Estimated by a model fitted to DFT

Task: estimate the ML-estimated HSE06 result for a Na–C defect pair (Na<sub>i</sub>–C<sub>N</sub>) in wurtzite aluminium nitride (remark: shallow levels aren't counted).
Answer: transition level ε(2+/+) measured from the VBM 0.07 eV